Neural-network predictions for materials that may not exist (not calculations).

With ML-r2SCAN on a learned potential's paths, we obtain for Cu_i migration in PbCu2O2 (space group I4_1/amd, no. 141) (ion charge: 1, path: the easiest) a migration barrier E_m of 0.16 eV.

With ML-r2SCAN on a learned potential's paths, we obtain for Ge_i migration in Sr4TiGe3O12 (space group P-1, no. 2) (ion charge: 2, path: the easiest) a migration barrier E_m of 0.76 eV.

Calculations on vacancy-mediated N self-diffusion in tetragonal dimolybdenum nitride (path: the easiest) with ML-r2SCAN on a learned potential's paths yield a migration barrier E_m of 1.88 eV.

With ML-r2SCAN+U on a learned potential's paths, we obtain for vacancy-mediated O self-diffusion in Ca2CoRuO6 (space group P-1, no. 2) (ion charge: -2, path: the easiest) a migration barrier E_m of 0.96 eV.

With ML-r2SCAN on a learned potential's paths, we obtain for Co_i migration in YCo2Ga2B (space group P4/mmm, no. 123) (path: the easiest) a migration barrier E_m of 0.87 eV.

With ML-HSE06 on a learned potential's paths, we obtain for Se_i migration in BaPbSe2 (space group P-4m2, no. 115) (path: the easiest) a migration barrier E_m of 0.42 eV.

With ML-r2SCAN+U on a learned potential's paths, we obtain for Sc_i migration in YFeSc2O6 (space group Pnma, no. 62) (ion charge: 2, path: the easiest) a migration barrier E_m of 1.31 eV.

With ML-r2SCAN+rVV10 on a learned potential's paths, we obtain for Cu_i migration in Cu3NbSe2S2 (space group Cmm2, no. 35) (ion charge: 2, path: the easiest) a migration barrier E_m of 0.30 eV.